Estimates, from a fitted model

Each compound, then its ML-estimated formation enthalpy per atom [eV/atom]
Na₃GaN₂ | -0.33
Zr3AgHg5 | -0.27
YCl₅ (space group C2/m) | -1.8
CoBO₃ | -2.0
EuO₃Tm | -3.8
Zr₂As | -1.1
CaCrTe₄ | -0.68
Ag₈SiTe₅.₉₆Se₀.₀₄ | -0.16
EuAs₃Cl₁₁ | -1.2
Sm₂GeO₅ | -3.2
CsHo₃Br₁₀ | -2.2
Li₅Al₁₃ | -0.12
H₂PbO₂ | -1.0
HfGa₇ | -0.26
K₃CuBr₅ | -1.5
SiZrNi2 | -0.78